crystal  symmetry  method  elastic shear modulus [GPa]
C22H28Cl6O9  R3m  ML-r2SCAN+rVV10  5.7
Sr₃In₄Ga₂  C2/m, no. 12  ML-r2SCAN  28.0
BaAu₄Ga₄  P4₂/nmc, no. 137  ML-r2SCAN  18.7
Ru₂InSn  Fm3̄m, no. 225  ML-r2SCAN  90
Ca₅Ga₁₆Si₁₂  Immm, no. 71  ML-r2SCAN  38.6
CuCo₂O₄ (copper cobaltite)  I4₁/a, no. 88  ML-r2SCAN+U  79
Bi₄Ti₃O₁₂ (bismuth titanate)  C2/m, no. 12  ML-r2SCAN  51
La₄Zr₈Fe₃Sn₆  P4mm, no. 99  ML-r2SCAN  38.6